README: all listed values are machine-learned estimates of what the stated method would give and should not be cited as calculations or measurements. Some random noise has been added.

We report the ML-predicted r2SCAN relaxed work of separation for the In(101)/VN(001) (rock salt structure) boundary decorated with an amount of B equivalent to 2/3 ML (remark: not checked against measurements) as 1.1 J/m2.
The entry for Au(111) bonded to Y2SiO5(-111) (X2 oxyorthosilicate structure) with 0.27 ML of C in between (remark: this method failed a lab check: a work of adhesion's change between two substrates) records the ML-predicted r2SCAN+rVV10 relaxed separation work as 0.53 J/m2.
Applied to the Ag(001)/TiC(001) (rock salt structure) interface after the addition of a sheet density of 1.3e15 S atoms per cm² (remark: this method has passed no lab check, and failed one on pairs that react), ML-predicted r2SCAN+rVV10 gives the interfacial work of separation as 1.22 J/m².
With exchange and correlation described by ML-predicted r2SCAN+rVV10, the relaxed interfacial work of separation for the Cr(110)/rock salt-type TaC(110) boundary decorated with F at a dose of 1.1e15 cm^-2 (remark: this method has passed no lab check, and failed one on pairs that react) is about 1.53 J/m².
Note that the ML-predicted r2SCAN separation energy per unit area (after relaxation, impurity kept on the side that minimizes the energy) for the In(101)/CoSi2(110) (fluorite structure) boundary decorated with H at 1.10 monolayer coverage (remark: not checked against measurements) is 0.3 J/m².
In the ML-predicted r2SCAN+rVV10 description of a film of Au(111) on MnP-type NiGe(011) with S impurities at 7.5e14 cm⁻² at the interface (remark: this method has passed no lab check, and failed one on pairs that react), the interfacial work of separation is 0.89 J/m2.
